compound, symmetry, method, m_h* [m0]
F2 H2 Mg1 Rb2, "I4/mmm, tetragonal", ML-r2SCAN, 1.70
Cs2 F6 Gd1 Rb1, "P-4n2, tetragonal", ML-r2SCAN, 14.8